Estimates, from a fitted model

Input parameters for barium zirconium oxide (Ba4Zr3O10): ML-estimated relative permittivity = 43.9
material=Na4Hg(SiSe3)2 [C2], property=ML-estimated band gap, value=2.87 electron-volts
Yes — the room-temperature ML-estimated highest Γ-point phonon frequency of CBr3O4F10 [P21212] is 947 cm-1.
HgSiN2's ML-estimated energy gap is 2.7 eV.
Assume the ML-estimated elastic stiffness constant C13 of yttrium magnesium nitride (YMg3N3) is 42.2 GPa.
Product: BaSmPO
ML-estimated band gap energy: 1.26 eV
Al2Mo4Se2S9    ML-estimated enthalpy of formation from the elements    -1.0 eV/atom
Quick answer: cesium zinc fluoride (Cs2ZnF4) [I4/mmm] has a room-temperature ML-estimated formation enthalpy of -2.91 eV/atom.